Machine-learning estimates.

## Sn2TiLiGe2 (No. 121)
ML-r2SCAN results
B/G ratio: 1.82

## AuLaCaSe3 (No. 63)
ML-r²SCAN+rVV10 results
B/G ratio: 3.23

## Fe2NiF6 (No. 136)
ML-r²SCAN+U results
B/G ratio: 3.15

## W2La (No. 194)
ML-r2SCAN results
B/G ratio: 4.04

## GaBeSrGe2 (No. 119)
ML-r2SCAN results
B/G ratio: 2.50

## ordered Hf0.75Ti0.25Mn2 (No. 160)
ML-r2SCAN results
B/G ratio: 0.948

## Ba5LiCuSi3P6Pd2 (P3)
ML-r2SCAN results
B/G ratio: 1.85

## CuNiCo (No. 156)
ML-r2SCAN results
B/G ratio: 2.34

## GaCa3K3P4 (No. 40)
ML-r2SCAN results
B/G ratio: 1.72

## NiVHf4 (No. 97)
ML-r2SCAN results
B/G ratio: 4.27

## MgPdZn (P4/mmm)
ML-r2SCAN results
B/G ratio: 2.57

## CaMg4Au2 (P-3m1)
ML-r2SCAN results
B/G ratio: 2.66

## PbNiTi(NO4)3 (R3)
ML-r²SCAN+U results
B/G ratio: 2.25

## Mg2PdCu3 (R-3m)
ML-r2SCAN results
B/G ratio: 2.34

## Tm2RuLi (No. 225)
ML-r2SCAN results
B/G ratio: 2.34

## Ni2Al4Mg9Y12Dy2 (No. 62)
ML-r2SCAN results
B/G ratio: 1.77